At the ML-r²SCAN with HSE06 band edges level, La at the In position in beta-In2S3 (under the most favorable growth conditions for the defect) (remark: further charges may be stable) shows a defect formation enthalpy with the Fermi energy at midgap of 0.93 eV. At the ML model of the study of a defect (r²SCAN, against HSE06's band edges) level, interstitial Cl in Cu2ZnSiS4 (I-42m) (remark: further charges may be stable) shows a defect formation energy E_f (EF at midgap, most favorable chemical potentials) of 3.75 eV. At the ML-r²SCAN with HSE06 band edges level, Si at the Al position in ordered Ga0.75Al0.25N (Cm) (under the most favorable growth conditions for the defect) (remark: further charges may be stable) shows a defect formation enthalpy with the Fermi energy at midgap of -0.38 eV. According to ML-r²SCAN with HSE06 band edges, Ag at the Mg position in ordered MgSe0.8S0.2 (Immm) (under the most favorable growth conditions for the defect) (remark: further charges may be stable) has a defect formation enthalpy with the Fermi energy at midgap of 0.19 eV. According to ML-r²SCAN with HSE06 band edges, a P vacancy in cubic Mg3P2 (under the most favorable growth conditions for the defect) (remark: further charges may be stable) has a defect formation enthalpy with the Fermi energy at midgap of 1.06 eV. According to ML-r²SCAN with HSE06 band edges, a Te vacancy in Tl2CdSiTeSe3 (Cm) (under the most favorable growth conditions for the defect) (remark: further charges may be stable) has a defect formation enthalpy with the Fermi energy at midgap of 1.14 eV. At the ML-r²SCAN with HSE06 band edges level, a N vacancy in beta-Zr2N2S (under the most favorable growth conditions for the defect) (remark: further charges may be stable) shows a defect formation enthalpy with the Fermi energy at midgap of -0.19 eV. According to ML-r²SCAN with HSE06 band edges, a Ca vacancy in CaSnO3 (Pm-3m) (under the most favorable growth conditions for the defect) (remark: further charges may be stable) has a defect formation enthalpy with the Fermi energy at midgap of 1.90 eV. According to an ML model of the study of a defect (r²SCAN, against HSE06's band edges, with one trapped carrier's self-interaction removed), interstitial H in CaZrO3 (Pnma) (remark: further charges may be stable) has a defect formation energy E_f (EF at midgap, most favorable chemical potentials) of 0.74 eV. According to ML-r²SCAN with HSE06 band edges, Sn at the In position in CuZn3InS5 (P1) (under the most favorable growth conditions for the defect) (remark: further charges may be stable) has a defect formation enthalpy with the Fermi energy at midgap of 0.56 eV. According to ML-r²SCAN+rVV10 with HSE06 band edges, N at the O position in Te3SeO8 (P-1) (under the most favorable growth conditions for the defect) (remark: further charges may be stable) has a defect formation enthalpy with the Fermi energy at midgap of 2.93 eV. According to an ML model of the study of a defect (r²SCAN, against HSE06's band edges), the Ru interstitial in C10H18Cl2O2 (P2_1) (remark: further charges may be stable) has a defect formation energy E_f (EF at midgap, most favorable chemical potentials) of 4.66 eV. According to ML-r²SCAN with HSE06 band edges, a S vacancy in Ca3TeS2 (P-3m1) (under the most favorable growth conditions for the defect) (remark: further charges may be stable) has a defect formation enthalpy with the Fermi energy at midgap of 0.11 eV. At the ML-r²SCAN+rVV10 with HSE06 band edges level, Te vacancy in Sr2MgHg2Te5 (I-4m2) (in the growth that favours it most) (remark: further charges may be stable) shows a defect formation enthalpy with the Fermi energy at midgap of 1.00 eV. According to ML-r²SCAN with HSE06 band edges, a Ge vacancy in Cd2Ge3O8 (P1) (under the most favorable growth conditions for the defect) (remark: further charges may be stable) has a defect formation enthalpy with the Fermi energy at midgap of 6.06 eV. At the ML-r²SCAN+rVV10 with HSE06 band edges level, a P-on-Na antisite in Na4GdAg2SbP6 (Amm2) (under the most favorable growth conditions for the defect) (remark: further charges may be stable) shows a defect formation enthalpy with the Fermi energy at midgap of 1.80 eV. At the ML-r²SCAN with HSE06 band edges level, Pt on P's site in IrSbP (P21/c) (in the growth that favours it most) (remark: further charges may be stable) shows a defect formation enthalpy with the Fermi energy at midgap of 1.88 eV. At the ML model of the study of a defect (r²SCAN, against HSE06's band edges) level, the H interstitial in Bi10Mo3O24 (C2) (remark: further charges may be stable) shows a defect formation energy E_f (EF at midgap, most favorable chemical potentials) of 0.21 eV. At the ML-r²SCAN with HSE06 band edges level, a Zn vacancy in ordered Mg0.25Hg0.25Zn0.5Se (I-4) (under the most favorable growth conditions for the defect) (remark: further charges may be stable) shows a defect formation enthalpy with the Fermi energy at midgap of 1.48 eV. At the ML-r²SCAN with HSE06 band edges level, interstitial H in Ca3SnO (Pm-3m) (in the growth that favours it most) (remark: further charges may be stable) shows a defect formation enthalpy with the Fermi energy at midgap of 1.39 eV. At the ML model of the study of a defect (r²SCAN+rVV10, against HSE06's band edges) level, Al at the Sn position in MgIn2SnAs4 (I-42m) (remark: further charges may be stable) shows a defect formation energy E_f (EF at midgap, most favorable chemical potentials) of 0.50 eV. At the ML-r²SCAN with HSE06 band edges level, Si on Rh's site in Sc4Rh2O9 (P-3c1) (in the growth that favours it most) (remark: further charges may be stable) shows a defect formation enthalpy with the Fermi energy at midgap of 1.96 eV. According to ML-r²SCAN with HSE06 band edges, N at the Ga position in Ga2O3 (C2/m) (under the most favorable growth conditions for the defect) (remark: further charges may be stable) has a defect formation enthalpy with the Fermi energy at midgap of 5.41 eV. According to ML-r²SCAN with HSE06 band edges, Se at the Sn position in La2SnS5 (Pbam) (under the most favorable growth conditions for the defect) (remark: further charges may be stable) has a defect formation enthalpy with the Fermi energy at midgap of 1.54 eV.